Surrogate-model predictions

P42/mnm V8N(110) on Fm-3m Co2MnSn(100) was studied in ML-r2SCAN+rVV10, where its work of interfacial separation equals 4.94 J m⁻².